Surrogate-model predictions

Vacancy-mediated Sr diffusion on the Zn sublattice in zincblende ZnS (q=-2) was studied in estimated DFT-r2SCAN, where its migration barrier equals 1.87 eV.
Within surrogate DFT-r2SCAN, vacancy-mediated F diffusion on the Te sublattice in zincblende CdTe (q=+1) is found to have a migration barrier of 1.6 eV.
Migration of the Sn interstitial in ordered zincblende Si0.5Ge0.5 (q=+1) was studied in estimated DFT-r2SCAN, where its migration barrier equals 1.44 eV.
Within ML-predicted DFT-HSE06, migration of the Ta interstitial in zincblende BAs (q=+1) is found to have a migration barrier of 2.61 eV.